non-crystalline SrO-SiO2-Ta2O5-Nb2O5 (26.3 mol% SiO2, 13.2 mol% Ta2O5 and 6.6 mol% Nb2O5, balance SrO)
functional: an ML model of a learned potential
density: 4.94 g/cm³

amorphous Al43Si27La25Ta5 oxide
functional: an ML model of a learned potential
density: 4.03 g/cm³